Estimates, from a fitted model

For each compound: ML-estimated α_L [10⁻⁶/K]; ML-estimated heat conductivity [W/mK]
Ta2.55Nb0.45B4: 6.0 57
TiCuGe2: 13.4 23.0
Hf3Si0.3Ge0.7C2: 7.8 23.4
Hf3ZrS8: 12.1 4.79
CoGe2HO6: 9.5 3.83
Ho4Ge2Se3O7: 10.4 2.22
P63/mcm Co5Si3: 12.1 11.3
Y2TiO5: 8.5 4.87
GeHf3S8: 9.5 2.03
Ta0.0122Fe2C0.1918N0.636: 15.6 5.0
InAlO3: 6.6 13.7
Im-3 CaTi3.79Fe0.21Cu3O12: 9.3 3.24
FeAsO: 10.7 9.0
Rb0.9Cs0.1C8: 12.3 57
Ti2O6W: 7.4 4.72
GaRe2ClO5: 7.2 4.76
Fe0.03V0.97N0.98: 8.6 23.5
Lu2Sn2O5.25S1.75: 8.8 2.52
P-31c SrNaAlCl6: 26.8 1.04
K2Te3N4O20: 25.9 1.55
Fm-3m Co0.96Mn0.04O: 12.2 9.6
CoTlSe2: 13.0 1.15
Ta2GeC: 7.8 28.7
Pb0.87Cd0.13Te: 20.7 1.01